NbMg2LaN4 in Pmn2_1, (0 1 0) facet
functional: ML-DFT (r2SCAN)
surface formation energy: 1.08 J m-2